C22H30MgO10 (space group P-1, no. 2) / ML-r²SCAN+rVV10 shifted to the HSE06 gap / birefringence at long wavelengths 0.249
CdFeGaO4 (space group Imma) / ML-r²SCAN+U shifted to the HSE06 gap / birefringence at long wavelengths 0.058
K4RbNp2Zn2SbTe12 (space group Cm, no. 8) / ML-r²SCAN+rVV10 shifted to the HSE06 gap / birefringence at long wavelengths 0.51
Ba6YCr3Pb2S14 (space group P-1, no. 2) / ML-r²SCAN+rVV10 shifted to the HSE06 gap / birefringence at long wavelengths 0.142
lutetium lithium chloride (LuLi3Cl6) (space group P-3m1, no. 164) / ML-r²SCAN+rVV10 shifted to the HSE06 gap / birefringence at long wavelengths 0.0136
CaBAsO5 (space group P3121, no. 152) / ML-r²SCAN shifted to the HSE06 gap / birefringence at long wavelengths 0.0223
barium silver gallium sulfide (Ba2AgGaS4) (space group P21/c, no. 14) / ML-r²SCAN+rVV10 shifted to the HSE06 gap / birefringence at long wavelengths 0.051
Na35GdScCo7O31 (space group C2/m, no. 12) / ML-r²SCAN shifted to the HSE06 gap / birefringence at long wavelengths 0.0234
MoP2O6 (space group Pmna, no. 53) / ML-r²SCAN shifted to the HSE06 gap / birefringence at long wavelengths 0.065
magnesium aluminum carbide (MgAl2C2) (space group P-3m1, no. 164) / ML-r²SCAN shifted to the HSE06 gap / birefringence at long wavelengths 0.171
lead lutetium copper sulfide (PbLuCuS3) (space group Cmcm, no. 63) / ML-r²SCAN shifted to the HSE06 gap with spin–orbit coupling / birefringence at long wavelengths 0.106
CsSmTe2 (space group P63/mmc) / ML-r²SCAN+rVV10 shifted to the HSE06 gap / birefringence at long wavelengths 0.127
cesium rubidium tungsten sulfide (CsRbWS4) (space group P21/m, no. 11) / ML-r²SCAN+rVV10 shifted to the HSE06 gap / birefringence at long wavelengths 0.029
lithium bismuth chloride (LiBi2Cl7) (space group P-1, no. 2) / ML-r²SCAN shifted to the HSE06 gap with spin–orbit coupling / birefringence at long wavelengths 0.062
rubidium thulium telluride (RbTmTe2) (space group R-3m, no. 166) / ML-r²SCAN+rVV10 shifted to the HSE06 gap / birefringence at long wavelengths 0.148
platinum ruthenium chloride (PtRuCl6) (space group Fdd2, no. 43) / ML-r²SCAN+U+rVV10 shifted to the HSE06 gap / birefringence at long wavelengths 0.28
O18H16N6 (space group P21/c) / ML-r²SCAN+rVV10 shifted to the HSE06 gap / birefringence at long wavelengths 0.161
cesium zinc uranium sulfide (Cs2Zn2US6) (space group C2/m, no. 12) / ML-r²SCAN+rVV10 shifted to the HSE06 gap / birefringence at long wavelengths 0.242
Y8SnPdO14 (space group P-1) / ML-r²SCAN shifted to the HSE06 gap / birefringence at long wavelengths 0.105
zirconium selenite (space group P21/c, no. 14) / ML-r²SCAN shifted to the HSE06 gap / birefringence at long wavelengths 0.107
lanthanum erbium oxide (LaErO3) (space group P3m1, no. 156) / ML-r²SCAN shifted to the HSE06 gap / birefringence at long wavelengths 0.035
rubidium iridium lead bromide (RbIrPbBr6) (space group P4/nbm, no. 125) / ML-r²SCAN+rVV10 shifted to the HSE06 gap / birefringence at long wavelengths 0.061
Li3MnV(PS4)2F2 (space group P-1, no. 2) / ML-r²SCAN+U shifted to the HSE06 gap / birefringence at long wavelengths 0.209
C10H16F6N10O2Ge (space group P-1, no. 2) / ML-r²SCAN+rVV10 shifted to the HSE06 gap / birefringence at long wavelengths 0.32